Estimated by a model fitted to DFT

## Pm-3m VIr3(100) on Cmc21 Bi2GeO5(100)
ML-predicted r2SCAN+rVV10 results
remark: this method failed a lab check: work of separation
work of separation: 3.58 J/m²